Surrogate-model predictions

| Formula | Method | Work of separation [J/m²] |
|---|---|---|
| YPt₂ (100) [Fd-3m] grown on Pd₄S (001) [P-42₁c] | ML-r²SCAN+rVV10 | 3.97 |